A fitted model's guesses for known or invented materials (not simulated directly)

## film of copper(111) on potassium bromide (110) (rock salt type)
ML-r2SCAN+rVV10 results
remark: this method failed a lab check
work of separation: 0.47 J m⁻²